Compound	Symmetry	Case	Functional	Result
tetragonal Ru4PrB4	P42/n	(120) surface plane	ML-DFT-r2SCAN	surface energy per unit area 2.3 J m⁻²
orthorhombic AuZr3N	Imma	neutral nitrogen vacancy defect, in the nitrogen-rich limit	ML-DFT-r2SCAN	E_f 4.6 eV